# Output of a DFT surrogate for known or invented materials (not calculations)

Task: estimate the ML-HSE06 + spin-orbit coupling result for the Al0.25In0.75Sb–Al0.9375In0.0625As heterointerface, pseudomorphic on In0.875Ga0.125Sb(001) (remark: this method failed a lab check).
Answer: valence band discontinuity ΔEv (positive if higher in In0.75Al0.25Sb) 0.28 eV

Task: estimate the ML-HSE06 + spin-orbit coupling result for the Ga0.6875Al0.3125As–Ga0.875In0.125P heterointerface, pseudomorphic on GaP(001) (remark: this method failed a lab check).
Answer: valence band discontinuity ΔEv (positive if higher in Al0.3125Ga0.6875As) 0.47 eV

Task: estimate the ML-HSE06 + spin-orbit coupling result for the Ga0.25In0.75As–In0.875Al0.125As0.6875P0.3125 heterointerface, pseudomorphic on In0.375Ga0.625As(001) (remark: this method failed a lab check).
Answer: valence band discontinuity ΔEv (positive if higher in In0.75Ga0.25As) 0.19 eV

Task: estimate the ML-HSE06 + spin-orbit coupling result for Al0.5625Ga0.4375N/In0.375Ga0.625N on GaN(0001) (remark: this method failed a lab check).
Answer: valence band discontinuity ΔEv (positive if higher in Al0.5625Ga0.4375N) -0.75 eV

Q: What does ML-HSE06 + spin-orbit coupling give for the In0.1875Ga0.8125As0.625P0.375–Ga0.3125Al0.6875As heterointerface, pseudomorphic on GaAs(001) (remark: this method failed a lab check)?
A: The valence band discontinuity ΔEv (positive if higher in In0.1875Ga0.8125As0.625P0.375) is 0.26 eV.

Q: What does ML-HSE06 + spin-orbit coupling give for the In0.1875Al0.125Ga0.6875P–GaP heterointerface, pseudomorphic on AlAs(001) (remark: this method failed a lab check)?
A: The valence band discontinuity ΔEv (positive if higher in In0.1875Al0.125Ga0.6875P) is -0.15 eV.

Q: What does ML-HSE06 + spin-orbit coupling give for the Ga0.6875Al0.3125Sb–In0.25Al0.6875Ga0.0625As heterointerface, pseudomorphic on AlP0.0625Sb0.9375(001) (remark: this method failed a lab check)?
A: The valence band discontinuity ΔEv (positive if higher in Al0.3125Ga0.6875Sb) is 0.56 eV.

Q: What does ML-HSE06 + spin-orbit coupling give for the MgSe0.5625S0.4375–Ga0.9375In0.0625Sb heterointerface, pseudomorphic on GaAs(001) (remark: this method failed a lab check)?
A: The valence band discontinuity ΔEv (positive if higher in MgS0.4375Se0.5625) is -2.49 eV.